Estimated by a model fitted to DFT

| Formula | Space group | System | Method | Migration barrier [eV] |
|---|---|---|---|---|
| monoclinic HfO₂ | No. 14 | Alᵢ diffusion, singly negative | estimated DFT (r2SCAN) | 2.16 |
| zinc-blende ZnSe | No. 216 | Sbᵢ diffusion, singly positive | ML-estimated DFT (r2SCAN) | 0.64 |